Within ML-r²SCAN with HSE06 band edges, a C-on-H antisite in C₅H₃BrO₂ (#33) (remark: further charges may be stable) is found to have a transition level above valence band (0/-1) of 2.5 eV.
Within ML-r²SCAN+rVV10, the (100) CuNb₂S₆ surface (#12) is found to have a surface energy of 0.2 J/m².
Within ML-r2SCAN, La2Zn3Ga4Si (P-4m2) is found to have a formation energy of -0.5 eV per atom.
Within ML-DD-RSH-CAM, the O vacancy in Na₇O(O₂)(PO₄) (#198) (remark: further charges may be stable) is found to have a transition level above valence band (0/-1) of 5.6 eV.